Neural-network predictions for possibly hypothetical materials

With ML-r²SCAN+rVV10, we obtain for non-crystalline Al–Hf–O (22.2 at.% Al, 14.8 at.% Hf and 63 at.% O) (remark: a learned potential made the glass) an E_form of -3.44 eV atom⁻¹.
Calculations on non-crystalline Pb–Na–P–Ge–O (30.8 at.% Pb, 6.4 at.% Na, 5.1 at.% P, 3.7 at.% Ge and 54 at.% O) with ML-r²SCAN+rVV10 (remark: a learned potential made the glass) yield a density of 7.12 g cm⁻³.
With ML-r²SCAN, we obtain for LaScGeI2 (P21/c, #14) an ε_elec from r2SCAN of 11.7.
With ML-r²SCAN, we obtain for a neutral Co vacancy (V_Co) in ScCoPdIn (F-43m, #216) (Co-rich) an E_form of 0.42 eV.
With ML-r²SCAN, we obtain for a (112) slab of PbGd2O5 (Pnma, #62) an ionisation energy of 6.03 eV.
Calculations on a (011) slab of La3Pd2Zn2P4 (P2/m, #10) with ML-r²SCAN yield a surface energy γ of 0.96 J m⁻².
With an ML model of a dielectric-dependent hybrid+SOC, we obtain for the AgNbO3–Ba0.5Sr0.5HfO3 heterointerface grown on Ba0.5Sr0.5HfO3(001) (remark: this method failed a lab check) a valence band offset of AgNbO3 with respect to Ba0.5Sr0.5HfO3 of 1.14 eV.
With ML-r²SCAN+rVV10, we obtain for amorphous Zn77B19Ta4 oxynitride with 20% N (remark: a learned potential made the glass) an E_form of -1.58 eV atom⁻¹.